Estimates for ideal, clean interfaces

According to surrogate r²SCAN+rVV10, Pnnm PtO2(100) on Pnma PbBr2(001) has a work of interfacial separation of 0.8 J m-2.
At the surrogate r²SCAN+rVV10 level, Ru(10-10) deposited on LaSe(100) shows a work of interfacial separation of 3.1 J m-2.
At the surrogate r²SCAN+rVV10 level, Ag2O3(110) deposited on Sb2Te3(0001) shows a work of interfacial separation of 1.4 J m-2.
According to surrogate r²SCAN+rVV10, P63/mmc Os(0001) on P63/mmc Er(10-10) has a work of interfacial separation of 4.3 J m-2.
At the surrogate r²SCAN+rVV10 level, Pmmn Cu3Ge(001) on R-3m CsICl2(01-12) (remark: this method failed a lab check: work of separation) shows a work of interfacial separation of 0.4 J m-2.
At the surrogate r²SCAN+rVV10 level, F-43m ZnS(100) on I-42d CuBSe2(101) shows a work of interfacial separation of 1.1 J m-2.
At the surrogate r²SCAN+rVV10 level, Pnma NiGe(101) on R-3m Th3N4(0001) (remark: this method failed a lab check: work of separation) shows a work of interfacial separation of 1.8 J m-2.
According to surrogate r²SCAN+rVV10, P63/mmc VP(10-10) on P-3m1 CaMg2N2(0001) (remark: this method failed a lab check: work of separation) has a work of interfacial separation of 1 J m-2.
According to surrogate r²SCAN+rVV10, P63/mmc Ru(10-11) on Pm-3m ThTe(111) has a work of interfacial separation of 3.8 J m-2.
According to surrogate r²SCAN+rVV10, Fm-3m LaSe(100) on I-42d SiO2(001) (remark: this method failed a lab check: work of separation) has a work of interfacial separation of 1.8 J m-2.
According to surrogate r²SCAN+rVV10, Sr(0001) deposited on KLaTe2(0001) (remark: this method failed a lab check: work of separation) has a work of interfacial separation of 0.4 J m-2.
At the surrogate r²SCAN+rVV10 level, Mo(111) deposited on YGe(010) shows a work of interfacial separation of 3.1 J m-2.